Zr10Ni4Pt6In6Zn3Te in P1 | ML-r2SCAN | compression modulus: 137 GPa
K3TlMnCl6 in R-3c | ML-r2SCAN+U+rVV10 | compression modulus: 23.3 GPa
Ac7Bi2Br6(100) slab in Fm-3m | ML-r2SCAN | specific surface energy: 0.33 J m⁻²
CdTi8Sn15O32 in Cm | ML-PBEsol+U (remark: without LO-TO splitting) | highest phonon wavenumber at q = 0 (without LO–TO splitting): 732 1/cm
Li4Si3B15C3S15 in P3m1 | ML-HSE06 | estimated energy band gap: 1.18 eV
Ag3PSe3 in R3c | ML-r2SCAN | hole effective mass mh*: 0.45 m_0
Y2Nb4Ga3C3 in Pm | ML-r2SCAN | plasma frequency ωp: 2.52 eV
Cd6Se5S in C2/m, selenium monovacancy (VSe) | ML-DD-RSH-CAM (remark: further charges may be stable) | donor level (0/1+) above Ev: 1.09 eV